NbSb$_{3}$Si [No. 10] / ML-DFT (r2SCAN) / predicted band gap E$_{g}$: 0.00 eV
CoAl(110) on AlF3(01−12) (rhombohedral trifluoride structure) / ML-r2SCAN+rVV10 with HSE06 band edges / n-type SBH: 2.27 eV
Be2CdZn2Se5 [C2], (001) surface / ML-DFT (r2SCAN) / surface energy γ: 0.51 J/m2
layered boron nitride-type BN(0001)/CuPd(110) interface / ML-r2SCAN+rVV10 with HSE06 band edges / n-type SBH: 3.32 eV
PbTi$_{3}$(BO$_{3}$)$_{4}$ [No. 5] / ML-r2SCAN+U and HSE06 / static dielectric constant ε$_{0}$: 18.5
half-Heusler LiAlGe, germanium self-interstitial / ML-hybrid DFT (HSE06) (remark: further charges may be stable) / (+/0) thermodynamic transition level above the valence band edge: 0.35 eV
film of Ni$_{3}$Be on a-HfO$_{2}$ / ML-DFT (r2SCAN) (remark: a learned potential made the glass; this method failed a lab check) / effective metal work function: 4.25 eV
melt-quenched amorphous Ba$_{0.55}$In$_{0.41}$Zr$_{0.04}$O$_{x}$ / ML-DFT (r2SCAN) (remark: a learned potential made the glass) / static dielectric constant ε$_{0}$: 15.8
Mg$_{2}$BeZn$_{2}$Se$_{5}$ [No. 119] / ML-r2SCAN and r2SCAN+rVV10 / high-frequency dielectric constant: 5.28
Au3Ga on amorphous HfSiO4 / ML-DFT (r2SCAN) (remark: a learned potential made the glass) / unrelaxed work of separation: 0.44 J/m2
VFe [No. 12], Fe–V antisite pair, charge: 0 / ML-DFT (r2SCAN) / antisite pair formation energy (nearby sites): 0.20 eV
Sr$_{7}$NiSc$_{8}$Te$_{8}$O$_{48}$ [No. 1] / ML-DFT (r2SCAN) / shear modulus μ: 52 GPa